Values estimated by a neural network for materials that may not exist (not simulated directly)

When the Sn_In defect in monoclinic In2Se3 (Cc) is calculated with ML-r2SCAN with HSE06 band edges (remark: further charges may be stable), the transition level ε(0/-) measured from the VBM is 1.34 eV.
We ran ML-DD-RSH-CAM on the Ca_In defect in orthorhombic In2Ca3P4 (Pnnm) (remark: further charges may be stable) and found that its transition level ε(0/-) measured from the VBM is 0.00 eV.
We ran ML-r2SCAN with HSE06 band edges on the Pb_Bi defect in cubic BiTcNbLi (F-43m) (remark: further charges may be stable) and found that its transition level ε(0/-) measured from the VBM is 0.00 eV.
When the N_i defect in orthorhombic Al3InN4 (Pmn21) is calculated with ML-r2SCAN with HSE06 band edges (remark: further charges may be stable), the transition level ε(0/-) measured from the VBM is 2.65 eV.